Surrogate-model predictions

Formula	Symmetry	Case	Theory	Remark	Result
Hf0.5Zr0.5O2 in hafnia's polar orthorhombic form, with Hf and Zr in alternate (001) planes	-	Al_Hf-V_O complex	ML-predicted HSE06	shallow levels aren't counted	transition level above valence band (+2/+1) 0.68 eV
monoclinic ZrO2	-	interstitial C atom carrying total charge 0	ML-predicted r2SCAN	-	migration barrier 1.98 eV
4H-SiC	-	complex of an Al_Si substitution and Zn replacing a C atom	ML-HSE06	-	binding energy for E_F pinned at the conduction band's bottom -1.5 eV
wurtzite AlN	-	H interstitial beside Ag substituting for Al	surrogate HSE06	shallow levels aren't counted	charge transition level (0/-1) below the conduction band minimum 4.08 eV
monoclinic HfO2	-	C at an O site paired with Na substituting for Hf	ML-HSE06	shallow levels aren't counted	(-3/-5) level measured from the valence band maximum 4.23 eV
α-Al2O3	-	copper atom at an interstitial site next to an iron interstitial	ML-predicted HSE06	-	stabilization energy of the pair in Cu_i(+1) + Fe_i(0) → Cu_i–Fe_i(+1) 0.63 eV
wurtzite GaN	P63mc	B on Ga's site next to Hf on Ga's site	surrogate HSE06	-	fixed-charge binding energy for B_Ga(0) + Hf_Ga(+1) → B_Ga–Hf_Ga(+1) 0.16 eV
α-quartz SiO2	-	C_Si-Y_Si pair	surrogate HSE06	-	binding energy (positive if they attract) (Fermi level at the conduction band's bottom) 0.75 eV
zinc-blende GaAs	F-43m	P_Ga substitutional defect paired with Y substituting for Ga at nearest-neighbour distance	ML-predicted HSE06	-	energy released by the reaction P_Ga(+2) + Y_Ga(0) → P_Ga–Y_Ga(+2) 0.19 eV
romarchite (SnO)	-	complex of tungsten at a tin site and zirconium in place of one tin atom	ML-predicted HSE06	shallow levels aren't counted	+1/0 level relative to the VBM 0.52 eV
Y2O3	Ia-3	Cl migration by the interstitial mechanism, bixbyite, charge +1	ML-r2SCAN	-	hopping barrier for long-range diffusion 1.68 eV
beta-Ga2O3	C2/m	nearest-neighbor pair of P in place of one Ga atom and C in place of one O atom	ML-predicted HSE06	shallow levels aren't counted	position of the +2/+1 level above the VBM 2.69 eV